These calculated values have been blurred a little, so none is exact

4H-SiC, Al on Si's site next to C on Si's site | approximate HSE06 | binding energy for all-neutral constituents: 0.45 eV
polar orthorhombic HfO2, substitutional Si on the Hf site and the V_Hf defect on neighbouring sites | approximate HSE06 (remark: the host may rearrange around Si_Hf–v_Hf(-2); v_Hf can rearrange into a lower defect) | reaction energy gain for Si_Hf(0) + v_Hf(-2) → Si_Hf–v_Hf(-2): 1.28 eV
bixbyite In2O3 in Ia-3, nearest-neighbour pair of a vacant In site and Sn occupying one In site | approximate HSE06 | binding energy for all-neutral constituents: 0.7 eV
alpha-Al2O3, Zn on Al's site next to interstitial H | approximate HSE06 | charge-neutral pair binding energy: 5.91 eV